Task: estimate the ML-HSE06 result for Cr at the Nb position in Tl3NbSe2S2 (Cmc21) (remark: further charges may be stable).
Answer: trap level Et − Ev (+/0) 0.08 eV

Task: estimate the ML-HSE06 result for an O-site vacancy in BaBi2O6 (P-31m) (remark: further charges may be stable).
Answer: trap level Et − Ev (+/0) 2.14 eV